Estimates for ideal, clean interfaces

crystal, functional, remark, work of separation [J/m²]
Pnma MoGe2(100) on I4/mmm Pa(110), ML-estimated r2SCAN+rVV10, -, 3.5
film of fluorite-type PtIn₂ (111) on rhombohedral Bi₂GeTe₄ (0001), ML-estimated r2SCAN+rVV10, this method failed a lab check: work of separation, 0.6
film of orthorhombic Rb₂Se₃ (110) on rhombohedral KPrTe₂ (0001), ML-estimated r2SCAN+rVV10, -, 0.4
film of CsCl-type YbPd (110) on trirutile MgSb₂O₆ (101), ML-estimated r2SCAN+rVV10, this method failed a lab check: work of separation, 2.9
film of TiSi₂ (111) (Fddd) on trigonal Ag₂F (10-10), ML-estimated r2SCAN+rVV10, -, 1.7
film of body-centered cubic Na (100) on B1 LiF (100), ML-estimated r2SCAN+rVV10, this method failed a lab check: work of separation, 0.2
film of hexagonal BaAg₅ (0001) on rhombohedral Fe₂O₃ (0001), ML-estimated r2SCAN+rVV10, this method failed a lab check: work of separation, 2.1
film of orthorhombic CaSO₄ (010) on cubic BAs (100), ML-estimated r2SCAN+rVV10, -, 0.6
film of cubic Ir (110) on M'-type GdTaO₄ (001), ML-estimated r2SCAN+rVV10, this method failed a lab check: work of separation, 1.8
R-3m HgIn(01-12) on Fm-3m Ag(110), ML-estimated r2SCAN+rVV10, -, 1.7
P21212 Pd7Se4(110) on P63/mmc Ru(10-10), ML-estimated r2SCAN+rVV10, -, 3.4
film of tetragonal Mo₃B₂ (100) on tetragonal Y₂Ge₂O₇ (001), ML-estimated r2SCAN+rVV10, this method failed a lab check: work of separation, 1.6
film of cubic ZnTe (110) on cubic ScNiBi (100), ML-estimated r2SCAN+rVV10, -, 0.9
I4/mmm WSi2(101) on P6/mmm FeSn(20-21), ML-estimated r2SCAN+rVV10, -, 2.4
film of orthorhombic SrHfO₃ (001) on orthorhombic perovskite YScO₃ (001), ML-estimated r2SCAN+rVV10, -, 3.5
Fm-3m HfB12(110) on Pa-3 RuTe2(110), ML-estimated r2SCAN+rVV10, this method failed a lab check: work of separation, 2
film of B2 LiTl (110) on hexagonal Cr₂AlC (0001), ML-estimated r2SCAN+rVV10, -, 2.6
P-62m TaN(10-11) on Fm-3m LaMg3(100), ML-estimated r2SCAN+rVV10, -, 2.5
film of hexagonal Ta₂AlC (0001) on orthorhombic MgGeN₂ (010), ML-estimated r2SCAN+rVV10, this method failed a lab check: work of separation, 3.4
P63/mmc Ru(10-10) on Aem2 Bi2TeO5(100), ML-estimated r2SCAN+rVV10, this method failed a lab check: work of separation, 1.3
Ag(001) on NaF(001) (rock salt structure), ML-estimated r2SCAN+rVV10, this method failed a lab check: a work of adhesion's change between two substrates, 0.4
film of body-centered cubic V (110) on brownmillerite Ca₂Al₂O₅ (010), ML-estimated r2SCAN+rVV10, this method failed a lab check: work of separation, 2.6
film of tetragonal TaTe₄ (110) on rhombohedral AlF₃ (10-14), ML-estimated r2SCAN+rVV10, this method failed a lab check: work of separation, 0.4
Re (0001) on an IrSi (011) substrate, ML-estimated r2SCAN+rVV10, "this method has passed no lab check, and failed one on pairs that react", 3.9
film of hexagonal WC (10-10) on hexagonal V₂AlC (0001), ML-estimated r2SCAN+rVV10, -, 6.4
film of cubic BaF₂ (110) on half-Heusler LiAlSi (110), ML-estimated r2SCAN+rVV10, -, 1
film of cubic RbF (100) on α-CaF₂ (110), ML-estimated r2SCAN+rVV10, -, 0.5
film of cubic SrMg (110) on body-centered cubic Li (110), ML-estimated r2SCAN+rVV10, -, 1
film of rhombohedral KPrTe₂ (0001) on tetragonal LaOF (101), ML-estimated r2SCAN+rVV10, -, 0.3
Pm-3m TbZn(100) on Fm-3m Ba2MgWO6(100), ML-estimated r2SCAN+rVV10, this method failed a lab check: work of separation, 2.6
film of tetragonal MgH₂ (100) on hexagonal WSe₂ (0001), ML-estimated r2SCAN+rVV10, -, 0.2
film of hexagonal C (0001) on monoclinic V₂O₅ (001), ML-estimated r2SCAN+rVV10, this method failed a lab check: work of separation, 0.3